Values estimated by a neural network.

P63/mmc Mg(0001) on Ia-3 La2O3(110) by ML-r2SCAN+rVV10 (remark: this method failed a lab check) => work of separation 0.80 J/m²